formula  space group  case  theory  remark  result
Er2Ga3Br2N3  Pca2_1  -  ML-r2SCAN meta-GGA  4f levels left out  estimated band gap E_g 1.00 eV
(110) GaIO3 surface  P2_12_12_1  from the bulk band edges  ML-r2SCAN+rVV10  -  ionization energy 6.65 eV
amorphous Nb60Te20Si20 oxide  -  -  ML-r2SCAN+rVV10  a learned potential made the glass  energy of formation -2.54 eV per atom
Ca3GeS2  Cmcm  (010) surface  ML-r2SCAN meta-GGA  -  γ_surf 0.45 J m⁻²
Pt8S  P-3m1  -  ML-r2SCAN meta-GGA  -  Drude plasma frequency 4.93 eV
Na8TiAs4  Amm2  -  ML-r2SCAN meta-GGA  -  bulk modulus K 27.0 GPa
amorphous (In2O3)0.318(ZnO)0.485(Ga2O3)0.197  -  -  ML-r2SCAN+rVV10  a learned potential made the glass  energy of formation -1.77 eV per atom
Cu6Sb3Br2  I4/mmm  -  ML-HSE06 hybrid DFT  -  estimated band gap E_g 0.00 eV
(0001) Ti2W13Mn surface  R-3m  -  an ML model of the study of adsorption in HSE06+D4 (starting from r2SCAN+rVV10's structures)  -  HSE06-D4 E_ad of O -2.06 eV
MgSi2O2(PO4)2  P2_1/c  Mg_Si center, at the defect's most favorable μ limit  ML-r2SCAN with HSE06 band edges  further charges may be stable  formation energy with the Fermi level at midgap 2.00 eV
Sr2InAlO5  Ima2  -  ML-r2SCANh  -  electronic contribution to the dielectric constant 3.38
C2/m As2Te3(201) on P42/mnm NiF2(110)  -  -  ML-r2SCAN+rVV10 with HSE06 band edges  -  VBO (As2Te3 relative to NiF2) 3.50 eV